Machine-learning estimates, not calculations

1. Rh(001) on a scheelite-type CaWO4(112) substrate: surrogate r²SCAN+rVV10 (remark: this method failed a lab check: a work of adhesion's change between two substrates) work of separation 1 J/m²
2. MnO2(100) (P42/mnm) deposited on CuInSe2(101) (I-42d): surrogate r²SCAN+rVV10 work of separation 0.8 J/m²
3. P2/c NiWO4(120) on P63/mmc Al5C3N(0001): surrogate r²SCAN+rVV10 work of separation 1.3 J/m²
4. ZrB2(10-11) (P6/mmm) deposited on PbTe(110) (Fm-3m): surrogate r²SCAN+rVV10 (remark: this method failed a lab check: work of separation) work of separation 1.4 J/m²
5. Ta5B6(010) (Cmmm) deposited on MgSe2(110) (Pa-3): surrogate r²SCAN+rVV10 (remark: this method failed a lab check: work of separation) work of separation 1.6 J/m²
6. ZrAl3(101) (I4/mmm) deposited on KPrTe2(0001) (R-3m): surrogate r²SCAN+rVV10 (remark: this method failed a lab check: work of separation) work of separation 0.4 J/m²
7. Fe3O4(110) (Fd-3m) deposited on AlAs(110) (F-43m): surrogate r²SCAN+rVV10 (remark: this method failed a lab check: work of separation) work of separation 1.5 J/m²
8. Tm(10-10) (P63/mmc) deposited on NaMgF3(101) (Pnma): surrogate r²SCAN+rVV10 (remark: this method failed a lab check: work of separation) work of separation 1 J/m²